amorphous S73Ta27 oxynitride with 14% N was studied in ML-r²SCAN (remark: a learned potential made the glass), where its estimated energy gap including band tails equals 2.66 eV.

bilayer FeI3 was studied in ML-r2SCAN+rVV10 (remark: this method failed a lab check), where its interlayer separation energy equals 0.215 J/m2.

ErVB4 (space group Pbam, no. 55) was studied in ML-r²SCAN, where its modulus of elasticity in shear equals 209 GPa.

Within ML-r²SCAN, Sc2Ir5SiB2 (space group P4/mbm, no. 127) is found to have an estimated band-gap energy of 0.00 eV.

Within ML-r²SCAN, the (101) surface of BeV2Si21O48 (space group C2) is found to have an ionisation energy of 7.19 eV.

Within ML-HSE, a sulfur-for-phosphorus substitution (S(P)) in SrCa3Sn21Ge7P40 (space group P-1, no. 2) (remark: further charges may be stable) is found to have a trap level Et − Ev (+1/0) of 1.12 eV.

the Zn0.625Mg0.375S0.875Se0.125/MgS heterojunction on ZnSe(001) was studied in ML-HSE06+SOC (remark: this method failed a lab check), where its valence band discontinuity ΔEv (positive if higher in Zn0.625Mg0.375S0.875Se0.125) equals 0.90 eV.

Within ML-r²SCAN, the Sb impurity in Cu at T = 750 K is found to have a Gibbs energy of GB segregation of -0.71 eV.

Within ML-r²SCAN, Sr3MgGe2 (space group Ibam, no. 72) is found to have an estimated band-gap energy of 0.48 eV.

Within ML-r2SCAN+rVV10, Fm-3m InTe(111) on P63/mmc SrAgP(10-10) (remark: this method failed a lab check) is found to have a work of interfacial separation of 0.82 J/m2.

A (0001)-oriented surface of MnGe6 (space group R-3, no. 148) was studied in ML-r2SCAN+rVV10, where its specific surface energy equals 0.87 J/m2.

Within ML-HSE06+SOC, GaAs/GaAs0.4375P0.4375Sb0.125 on GaAs(110) (remark: this method failed a lab check) is found to have a valence band discontinuity ΔEv (positive if higher in GaAs) of -0.02 eV.

Within ML-r²SCAN, a (0 1 0)-oriented surface of CuMg2GaSe4 (space group Pmn21, no. 31) is found to have an ionisation energy of 5.46 eV.

AgCoCaF6 (space group P-31c, no. 163) was studied in ML-r2SCAN+U, where its K0 equals 53 GPa.

Within ML-r²SCAN, ZrSc3B6C4 (space group Pmn21, no. 31) is found to have a ΔEf of -0.69 eV/atom.

Within ML-r2SCAN+rVV10, P63/mmc V2AlC(0001) on P4/nmm CuMnAs(100) (remark: this method failed a lab check) is found to have a work of interfacial separation of 3.76 J/m2.

Within ML-r²SCAN, TaSbO4 (space group Pnna) is found to have an isotope-pure κph at T = 300 K, averaged over directions (BTE, r2SCAN) of 2.71 W/m·K.

Within ML-HSE, MoHg6Sb7P7 (space group R3, no. 146) is found to have an estimated band-gap energy of 0.00 eV.

Within ML-r2SCAN+rVV10 with HSE06 band edges, the tetragonal YSi2(103)/cubic ZrO2(111) interface (remark: this method failed a lab check) is found to have a barrier height ΦBn of 1.01 eV.

Within ML-r2SCAN+rVV10, a Cu(100) contact to ML SnSe is found to have an unrelaxed work of separation W_sep of 1.19 J/m2.

Within ML-r2SCAN with hybrid band edges, a-Ba0.8Sc0.2O1.1 deposited on 4H-SiC (remark: a learned potential made the glass; this method failed a lab check) is found to have a conduction band offset (Ba0.8Sc0.2O1.1 relative to 4H-SiC) of -0.23 eV.

Within ML-r2SCAN+rVV10, MgHgZn2Se4 (space group I-42m) is found to have a hole effective mass mh* of 0.77 m_0.

Within ML-r2SCAN with HSE06 band edges, a germanium-for-arsenic substitution (Ge(As)) in BeAs2 (space group C2/c, no. 15) (remark: further charges may be stable) is found to have an acceptor ionization energy (0/−1) of 0.03 eV.

amorphous Si58B33Zr9 oxynitride with 17% N was studied in ML-r2SCAN with HSE06's shift (remark: a learned potential made the glass; this method failed a lab check), where its estimated E_Tauc equals 4.96 eV.

Within ML-r2SCAN+rVV10, the Cu3Au(111)–MoN-terminated MoN(11−20) (δ-MoN structure) interface (remark: this method failed a lab check) is found to have a work of separation (WoS) of 2.73 J/m2.

Ge and Fe on each other's sites in GeFeP2S6 (space group P2/c) (charge: 0) was studied in ML-r2SCAN+rVV10, where its formation energy of a close antisite pair equals 1.06 eV.

the tetragonal TiAlN2(001) [rock salt (100)]/cubic LaN(100) interface was studied in ML-r2SCAN+rVV10 with HSE06 band edges (remark: this method failed a lab check), where its barrier height ΦBn equals -0.62 eV.

Within an ML model of a learned potential, amorphous Ga0.1Ge0.17S0.73 is found to have a volumetric mass density of 2.50 g/cm³.

Within ML-r2SCAN+rVV10, Au(001) on TiC(110) (rock salt structure) (remark: this method failed a lab check) is found to have a work of separation (WoS) of 2.89 J/m2.

Ag2ZnSiSeS3 (space group Cm, no. 8) was studied in ML-r²SCAN, where its modulus of elasticity in shear equals 19.9 GPa.

monolayer WSe2 on V(110) was studied in ML-r2SCAN+rVV10 with HSE06 band edges (remark: this method failed a lab check), where its barrier height ΦBn equals 0.82 eV.

Within ML-r2SCAN+U, MnV(C2O7)2 (space group P1, no. 1) is found to have a hole effective mass mh* of 10.3 m_0.